ZnSiAs2 (I-42d), substitutional silver on the zinc site by ML-DFT-HSE06 (remark: further charges may be stable) -> (0/-) level relative to the valence band maximum 0.10 eV
a-Se43S34Ge23 by ML-r2SCAN with HSE06's shift (remark: a learned potential made the glass; this method failed a lab check) -> estimated E_Tauc 1.98 eV